Crystal  Symmetry  System  Functional  Remark  Result
P6₃/mmc tungsten diselenide (0001)/Fm-3m praseodymium nitride (100) junction  -  -  ML-r2SCAN+rVV10 with HSE06 band edges  4f levels left out  valence band discontinuity ΔE_v (positive if higher in the film) -0.7 eV
C₆H₄CdNO₅Si  P2₁/c  -  ML-r2SCAN+rVV10  -  effective mass of holes 8 m_e
Pr₂CoGe₂  P4/mbm  -  ML-r2SCAN  -  free-carrier plasma frequency 1.9 eV
zirconium nitride (100)/1L-InSe contact  -  -  ML-r2SCAN+rVV10 with HSE06 band edges  this method failed a lab check  n-type Schottky barrier 0.3 eV
RbB₂F₇  C2  (010) surface  ML-r2SCAN  -  γ_surf 0.1 J m⁻²
Sr₂Ge₃  P2₁/m  (10-1) surface  an ML model of the study of adsorption in HSE06+D4 (starting from r2SCAN's structures)  -  ΔE_ads(OH) at the HSE06-D4 level -1.3 eV
Rb₂PbTh₂Te₆  C2/m  -  ML-r2SCAN+rVV10  -  bulk modulus 22 GPa
mercurous molybdate  P2₁/c  -  ML-HSE06  without LO-TO splitting  highest phonon wavenumber at q = 0 (without LO–TO splitting) 915 cm^-1
AgCuCdSiTe₄  I-4  niobium substituting for silicon (Nb_Si)  ML-r2SCAN+rVV10 with HSE06 band edges  further charges may be stable  E(0/-) - E_VBM 1.0 eV
glassy Si-Hf-Ba-O (cation ratio Si:Hf:Ba = 58:32:10)  -  -  ML-r2SCAN+rVV10  a learned potential made the glass  mass density 4.7 g/cc
RbV(HPO₃)₂  Cmc2₁  -  ML-r2SCAN+U  -  modulus of elasticity in shear 28 GPa
Li2Ti3CoCuAs2  P4/n  (101) surface  ML-r2SCAN  -  E_vac − E_F 3.3 eV
Y₂RhCu  P2₁/m  -  ML-r2SCAN  -  modulus of elasticity in shear 25 GPa
CuCa₃O₄  Cmmm  -  ML-r2SCAN and HSE06  -  ε_s 15
HfZr₂Zn₆  P6/mmm  -  ML-r2SCAN  -  bulk modulus 116 GPa
TlAuSnS₃  C2/m  -  ML-r2SCAN+rVV10  -  bulk modulus 27 GPa